crystal, space group, method, result
MgMnO(AsO4), "R3m, #160", ML-HSE06, ε_∞ 3.49
Sr3RhC4, "C2/m, #12", ML-r²SCAN, estimated band-gap energy 0.00 eV